# Neural-network predictions for materials that may not exist (not calculations)

ML-r²SCAN run on Zr3NbNiPtAl3 (space group No. 174) finished: B0 = 148 GPa
ML-r²SCAN run on ScMg2Si2 (space group No. 127) (remark: without LO-TO splitting) finished: highest-frequency Γ mode without LO–TO splitting = 402 cm⁻¹
ML-r²SCAN run on LuRhS3(121) surface (space group No. 62), from the bulk band edges finished: ionization potential (IP) = 5.90 eV
an ML model of the study of adsorption in HSE06+D4 (starting from r²SCAN's structures) run on Zr3Mn2Fe8Si4 (space group I4/mmm), (112) surface finished: ΔE_ads(CO) at the HSE06-D4 level = -2.73 eV
ML-r²SCAN+rVV10 run on P (space group No. 64), Al in dilute solid solution finished: solution energy E_sol (elemental solute reference) = 0.40 eV
an ML model of the study of a defect (r²SCAN, against HSE06's band edges) run on BaPbTi2O6 (space group No. 107), As_O defect (remark: further charges may be stable) finished: energy of formation of the defect with the Fermi energy at the gap centre, in the growth limit that favours it = 3.61 eV
ML-r²SCAN+rVV10 run on SrIrF6 (space group C2/c) (remark: without LO-TO splitting) finished: highest-frequency Γ mode without LO–TO splitting = 638 cm⁻¹
ML-r²SCAN+rVV10 run on Bi2OSe2 (space group P4/nmm), neutral Se vacancy, Se-rich finished: formation enthalpy = 1.88 eV